ML estimates for possibly hypothetical materials:

When α-Al(100) on a hexagonal Sc2O2S(0001) substrate is calculated with ML-r2SCAN+rVV10 with HSE06 band edges (remark: this method failed a lab check), the φBn is 0.55 eV.

When P4/mmm MnPt(110) on Fm-3m Tl2PtCl6(110) is calculated with ML-r2SCAN+rVV10 with HSE06 band edges (remark: this method failed a lab check), the φBn is 0.36 eV.

We ran ML-r2SCAN+rVV10 with HSE06 band edges on CrB-type TaB(001) on a TiO2(100) (P4_2/mnm) substrate (remark: this method failed a lab check) and found that its φBn is 0.51 eV.

We ran ML-r2SCAN+rVV10 with HSE06 band edges on Cmmm BiTi8O7(010) on I-42d ZnSnP2(110) (remark: this method failed a lab check) and found that its φBn is 0.96 eV.

We ran ML-r2SCAN+rVV10 with HSE06 band edges on full-Heusler Co2FeAl(100) on a trigonal Si3N4(10-10) substrate (remark: this method failed a lab check) and found that its φBn is 3.97 eV.

When face-centered cubic Au(111) on a cubic SiGe(110) substrate is calculated with ML-r2SCAN+rVV10 with HSE06 band edges (remark: this method failed a lab check), the φBn is 0.82 eV.

When Fm-3m Ag(110) on P3221 SiO2(10-10) is calculated with ML-r2SCAN+rVV10 with HSE06 band edges (remark: this method failed a lab check), the φBn is 3.99 eV.

When NaCl-type HoAs(100) on a tetragonal WO3(001) substrate is calculated with ML-r2SCAN+rVV10 with HSE06 band edges (remark: this method failed a lab check; 4f levels left out), the φBn is -0.61 eV.

We ran ML-r2SCAN+rVV10 with HSE06 band edges on α-Al(110) on a cubic InSb(110) substrate (remark: this method failed a lab check) and found that its φBn is -0.16 eV.

When P63/mmc Ru(10-10) on C2/m Ga4GeO8(20-1) is calculated with ML-r2SCAN+rVV10 with HSE06 band edges (remark: this method failed a lab check), the φBn is 0.24 eV.

We ran ML-r2SCAN+rVV10 with HSE06 band edges on hexagonal YSi2(11-20) on a cubic CaS(100) substrate, coincidence cell 2 (remark: this method failed a lab check) and found that its φBn is 1.05 eV.

When α-Al(111) on a cubic Rb2Te(110) substrate is calculated with ML-r2SCAN+rVV10 with HSE06 band edges (remark: this method failed a lab check), the φBn is 0.66 eV.

When face-centered cubic Pt(110) on a hexagonal MoSe2(0001) substrate is calculated with ML-r2SCAN+rVV10 with HSE06 band edges (remark: this method failed a lab check), the φBn is 0.69 eV.

When cubic LiZn(111) on a mullite-type Bi2Al4O9(010) substrate is calculated with ML-r2SCAN+rVV10 with HSE06 band edges (remark: this method failed a lab check), the φBn is 0.73 eV.

When P4/mbm Hf3Ge2(110) on I-42d SiO2(100), fit 2 is calculated with ML-r2SCAN+rVV10 with HSE06 band edges (remark: this method failed a lab check), the φBn is 2.61 eV.

When NaCl-type InTe(111) on a B1 CdO(100) substrate is calculated with ML-r2SCAN+rVV10 with HSE06 band edges (remark: this method failed a lab check), the φBn is -0.88 eV.

We ran ML-r2SCAN+rVV10 with HSE06 band edges on hexagonal TaS2(0001) on an orthorhombic Bi2MoO6(100) substrate (remark: this method failed a lab check) and found that its φBn is 1.38 eV.

We ran ML-r2SCAN+rVV10 with HSE06 band edges on cubic NiAl(110) on a monoclinic LuNbO4(110) substrate (remark: this method failed a lab check) and found that its φBn is 1.54 eV.

We ran ML-r2SCAN+rVV10 with HSE06 band edges on tetragonal MnAl(001) on a cubic antiperovskite Na3OCl(100) substrate, coincidence cell 2 (remark: this method failed a lab check) and found that its φBn is 0.27 eV.

When Im-3m Fe(111) on I4/mmm Rb2HgO2(110), fit 3 is calculated with ML-r2SCAN+rVV10 with HSE06 band edges (remark: this method failed a lab check), the φBn is 0.71 eV.

We ran ML-r2SCAN+rVV10 with HSE06 band edges on face-centered cubic Au(110) on a B1 LiF(100) substrate (remark: this method failed a lab check) and found that its φBn is 5.58 eV.

We ran ML-r2SCAN+rVV10 with HSE06 band edges on rhombohedral Ni3S2(01-12) on a hexagonal BN(0001) substrate (remark: this method failed a lab check) and found that its φBn is 3.32 eV.

We ran ML-r2SCAN+rVV10 with HSE06 band edges on A15 W(100) on an orthorhombic GeAsSe(001) substrate (remark: this method failed a lab check) and found that its φBn is 1.27 eV.

We ran ML-r2SCAN+rVV10 with HSE06 band edges on Pm-3m TiIr3(100) on I4/mmm Ba2ZnN2(110) (remark: this method failed a lab check) and found that its φBn is -0.10 eV.